amorphous Al59Bi38As3 oxide by ML-r²SCAN with HSE06's shift (remark: a learned potential made the glass; this method failed a lab check) => predicted Tauc gap 3.83 eV